Estimated by a model fitted to DFT

crystal	functional	remark	work of separation W_sep [J/m^2]
Pnma GdScO3(110) on Pnma LaGaO3(110)	surrogate r2SCAN+rVV10	-	3.2
VRh3(100) [Pm-3m]/Pt2Si(112) [I4/mmm] interface	surrogate r2SCAN+rVV10	-	4.3
AgScO2(0001) [R-3m]/ScPO4(100) [I41/amd] interface	surrogate r2SCAN+rVV10	-	0.7
Ni3Si(100) [Pm-3m]/InOF(011) [Fddd] interface	surrogate r2SCAN+rVV10	this method failed a lab check: work of separation	1.6
Li(100) [Im-3m]/Al(111) [Fm-3m] interface	surrogate r2SCAN+rVV10	-	1.3
P-6m2 NbN(10-10) on P21/c Ba2Bi2O5(100)	surrogate r2SCAN+rVV10	this method failed a lab check: work of separation	1.2
YNbO4(010) [C2/c]/MgF2(100) [P42/mnm] interface	surrogate r2SCAN+rVV10	-	1.1
MnPt(101) [P4/mmm]/RbLaS2(10-14) [R-3m] interface	surrogate r2SCAN+rVV10	this method failed a lab check: work of separation	1.1
RuSb2(101) [Pnnm]/PtS(001) [P42/mmc] interface	surrogate r2SCAN+rVV10	-	1.5
TaTe2(20-1) [C2/m]/Bi3Se4(0001) [R-3m] interface	surrogate r2SCAN+rVV10	-	0.3
P6/mmm CoSn(10-10) on Fm-3m Pb(111)	surrogate r2SCAN+rVV10	-	1.7
Pn-3m Cu2O(110) on P-43n Ag3PO4(110)	surrogate r2SCAN+rVV10	-	1.8
Ti2O(0001) [P-3m1]/ZrO2(001) [P42/nmc] interface	surrogate r2SCAN+rVV10	this method failed a lab check: work of separation	3.7
BaZnO2(01-12) [P3121]/Cu2HgSiTe4(001) [I-42m] interface	surrogate r2SCAN+rVV10	-	0.9
LiZnN(110) [F-43m]/HfO2(001) [Pbca] interface	surrogate r2SCAN+rVV10	-	1.7
interface between Pb(111) and TiSi2(010) (C49 structure)	surrogate r2SCAN+rVV10	this method has passed no lab check, and failed one on pairs that react	1.3